compound	symmetry	functional	result
PbF4	C2/m	ML-r²SCAN	hole mass 8.0 m_e
C10H14GeN6O4	C2/c	ML-r2SCAN+rVV10	hole mass 7.5 m_e
K3Na3Bi2	P-3m1	ML-r2SCAN+rVV10	hole mass 1.61 m_e
Sc$_{2}$Be$_{2}$Ge$_{2}$Au$_{4}$S$_{11}$	Aea2	ML-r2SCAN, averaged at 300 K, over all directions	mean hole mass 0.90 mₑ
C$_{12}$H$_{9}$MnO$_{3}$S	P2$_{1}$/m	ML-r2SCAN+rVV10	hole mass 14.1 m_e
LiCo$_{2}$SeO$_{6}$	P1	ML-r2SCAN+U	hole mass 6.2 m_e
La$_{3}$ZnAlO$_{7}$	P6$_{3}$	ML-r2SCAN, averaged at 300 K, over all directions	mean hole mass 3.10 mₑ
C$_{22}$H$_{36}$Ag$_{6}$NiO$_{2}$S$_{4}$	P$\bar{1}$	ML-r2SCAN+rVV10	hole mass 7.2 m_e